# Learned estimates of DFT results for real and hypothetical materials (not first-principles results)

Zr5AlMg3 (P63/mcm), (11-22) surface by ML-r²SCAN => E<sub>surf</sub> 1.5 J m⁻²